Estimated by a model fitted to DFT

monoclinic HfO2 in P21/c, nearest-neighbour configuration of the Y-on-Hf substitution and interstitial N by surrogate HSE06 => complex binding energy, Y_Hf(0) + N_i(+3) → Y_Hf–N_i(+3) 0.71 eV